Properties predicted by machine learning for possibly hypothetical materials:

## CdF8Fr3Rb3 [R3, No. 146]
ML-DFT (r2SCAN) results
remark: without LO-TO splitting
highest optical phonon frequency at Γ: 336 cm-1

## CuPtAsO6 [C2/c]
ML-r²SCAN+U results
E_f: -0.9 eV atom⁻¹

## amorphous tellurium zirconium oxynitride (Te0.81Zr0.19O1.455N0.364)
ML-r²SCAN with HSE06's shift results
remark: a learned potential made the glass; this method failed a lab check
estimated Tauc optical gap: 3.1 eV

## amorphous gallium phosphorus boron lanthanum oxynitride (Ga0.64P0.15B0.12La0.09O0.274N0.917)
ML-r²SCAN+rVV10 results
remark: a learned potential made the glass
ρ: 4.9 g cm⁻³

## Cs3GaIr3YZn14 [C2, No. 5]
ML-DFT (r2SCAN) results
E_f: -0.2 eV atom⁻¹

## Ag4Al6Ga2In4Y3 [Immm, No. 71]
ML-DFT (r2SCAN) results
estimated band gap Eg: 0.0 eV

## β-Al1.5In0.25Ga0.25O3/β-Al1.25In0.5Ga0.25O3 (substrate: β-Al0.75In0.25GaO3(010))
an ML model of a dielectric-dependent hybrid with spin–orbit coupling results
remark: this method failed a lab check
conduction band lineup (β-Al1.25In0.5Ga0.25O3 measured from β-Al1.5In0.25Ga0.25O3): -0.6 eV

## Tl dissolved in Ni at 600 K
ML-DFT (r2SCAN) results
GB segregation free energy: -1.0 eV

## ZnCdSe (Zn fraction 0.6875)/InAlP (In fraction 0.75) (substrate: GaAs(001))
ML-HSE06 with spin–orbit coupling results
remark: this method failed a lab check
conduction band lineup (In0.75Al0.25P measured from Zn0.6875Cd0.3125Se): 0.4 eV

## AlN2Na3 [Ibam, No. 72]
ML-HSEsol results
remark: without LO-TO splitting
highest optical phonon frequency at Γ: 718 cm-1

## ZrTi7 [Im-3m], (211) surface
ML-DFT (r2SCAN) results
surface energy: 1.9 J/m²

## As3Au2Ho2IrPtZr3 [P1, No. 1]
ML-DFT (r2SCAN) results
remark: 4f levels left out
estimated band gap Eg: 0.4 eV

## Cu2LuTe4Y [I-4, No. 82], neutral Cu vacancy, Cu-rich
ML-r²SCAN+rVV10 results
E_form: 0.1 eV

## Li12Nb2Ni14Sn [R-3m, No. 166]
ML-DFT (r2SCAN) results
plasma energy ħω_p: 2.5 eV

## PtCoO2(01-12) on YOF(0001)
ML-r²SCAN+rVV10 results
remark: this method failed a lab check
work of separation per unit area: 0.7 J/m²

## Al0.6875Ga0.3125As0.6875P0.3125/In0.75Ga0.25P on Ge(110)
ML-HSE06 with spin–orbit coupling results
remark: this method failed a lab check
valence band lineup (Al0.6875Ga0.3125As0.6875P0.3125 measured from In0.75Ga0.25P): -0.1 eV